Estimates, from a fitted model

For each compound: ML-estimated modulus of elasticity [GPa]; ML-estimated bulk modulus [GPa]; ML-estimated volume per atom [Å³ per atom]
Ti0.9Al0.1N: 450 293 9.57
Ta0.1Ti0.9C: 470 251 10.54
Zr0.76Hf0.24N: 390 233 11.93
AlIn: 35 54 21.5
Zr2V2C3N: 400 241 10.98
ZrPt3S6O26: 60 35.8 13.57
Ta2.6Mn0.4: 210 209 17.32
Y0.9C0.1H2: 120 77 11.41